Surrogate-model predictions

* Pm-3m LaZn(110)/Pm-3m TbMg(110) interface: estimated r2SCAN+rVV10 work of interfacial separation 2.03 J m-2
* I4/mmm Mn₂Au(110)/Pm-3m HoRh(110) interface: estimated r2SCAN+rVV10 work of interfacial separation 2.6 J m-2
* I4₁/amd Sn(110)/P6/mmm NbB₂(0001) interface: estimated r2SCAN+rVV10 work of interfacial separation 3.4 J m-2
* P6/mmm NdGa₂(10-12)/Pm-3m VIr₃(100) interface: estimated r2SCAN+rVV10 work of interfacial separation 3.98 J m-2
* Cmcm ZrSi(010) on Fd-3m LaRu2(110): estimated r2SCAN+rVV10 work of interfacial separation 3.57 J m-2
* Sr(111) on MgWO4(010) (wolframite structure): estimated r2SCAN+rVV10 (remark: this method failed a lab check: a work of adhesion's change between two substrates) work of separation (WoS) 1.16 J m-2
* Pnnm FeP₂(101)/Cmc2₁ Gd₃GaO₆(110) interface: estimated r2SCAN+rVV10 work of interfacial separation 1.21 J m-2
* R-3c Ba₃W₂O₉(01-12)/I-42d CdSnAs₂(110) interface: estimated r2SCAN+rVV10 work of interfacial separation 0.54 J m-2
* I4₁/amd Mo₂N(001)/Imm2 SrSi₆N₈(110) interface: estimated r2SCAN+rVV10 (remark: this method failed a lab check: work of separation) work of interfacial separation 2.88 J m-2
* I4/mmm TiH2(112) on P4/mmm NbRu(101): estimated r2SCAN+rVV10 work of interfacial separation 4.01 J m-2
* F-43m BP(100) on Pnma PbCl2(100): estimated r2SCAN+rVV10 work of interfacial separation 1.02 J m-2
* I4/mmm Bi₂O₂Te(101)/P-3m1 AgScSe₂(0001) interface: estimated r2SCAN+rVV10 work of interfacial separation 1.11 J m-2
* P6₃/mmc Hf(0001)/R-3 MgPSe₃(0001) interface: estimated r2SCAN+rVV10 (remark: this method failed a lab check: work of separation) work of interfacial separation 3.39 J m-2
* P-3m1 TiTe₂(0001)/Cmc2₁ WP₂(111) interface: estimated r2SCAN+rVV10 work of interfacial separation 0.64 J m-2
* P42/mnm CrO2(110) on P4/mmm PdHg(110): estimated r2SCAN+rVV10 work of interfacial separation 1.27 J m-2
* CuPd(110) on a B-type pentoxide-type Ta₂O₅(111) substrate: estimated r2SCAN+rVV10 (remark: this method failed a lab check: a work of adhesion's change between two substrates) work of separation (WoS) 1.09 J m-2
* Fd-3m La2Zr2O7(110) on F-43m HfPdSn(110): estimated r2SCAN+rVV10 work of interfacial separation 1.28 J m-2
* Pm-3m ScF3(110) on I-42d AgAlSe2(110): estimated r2SCAN+rVV10 work of interfacial separation 0.9 J m-2
* Cmcm ZrTe₅(010)/Pm-3n Nb₃Au(100) interface: estimated r2SCAN+rVV10 work of interfacial separation 1.98 J m-2
* R-3m Y2C(10-14) on P6/mmm NbAu2(10-11): estimated r2SCAN+rVV10 work of interfacial separation 2.79 J m-2
* P42/mnm SnO2(110) on Cmce KO(010): estimated r2SCAN+rVV10 work of interfacial separation 0.84 J m-2
* P2₁/c MoO₂(010)/Pm-3m LuPd(110) interface: estimated r2SCAN+rVV10 work of interfacial separation 2.51 J m-2
* Fm-3m TaN(100)/Fm-3m Li₃Sb(100) interface: estimated r2SCAN+rVV10 (remark: this method failed a lab check: work of separation) work of interfacial separation 1.14 J m-2
* Pm-3m LaPd₃(111)/P6₃/mmc Al₅C₃N(0001) interface: estimated r2SCAN+rVV10 (remark: this method failed a lab check: work of separation) work of interfacial separation 1.53 J m-2
* Pca21 HfO2(100) on I41/a CaZnF4(001): estimated r2SCAN+rVV10 work of interfacial separation 2.28 J m-2
* C2/c Cu₆Sn₅(001)/Fm-3m Ni(111) interface: estimated r2SCAN+rVV10 work of interfacial separation 2.92 J m-2
* I4/mmm SrGa4(101) on I41/amd MoB(001): estimated r2SCAN+rVV10 work of interfacial separation 2.7 J m-2
* Pbcn V₂C(010)/P6₃/mmc Mg(0001) interface: estimated r2SCAN+rVV10 work of interfacial separation 2.6 J m-2
* P6₃/mmc Pm(0001)/P2₁/m HfTe₃(001) interface: estimated r2SCAN+rVV10 work of interfacial separation 2.16 J m-2
* Fm-3m Pd(111)/Pm-3m ScF₃(110) interface: estimated r2SCAN+rVV10 (remark: this method failed a lab check: work of separation) work of interfacial separation 0.45 J m-2
* P63/mmc PdTe(0001) on Fm-3m Rb2SnCl6(111): estimated r2SCAN+rVV10 (remark: this method failed a lab check: work of separation) work of interfacial separation 0.2 J m-2
* Ga(010) on B-ended YB2(0001) (aluminium diboride structure): estimated r2SCAN+rVV10 (remark: this method has passed no lab check, and failed one on pairs that react) work of separation (WoS) 3.22 J m-2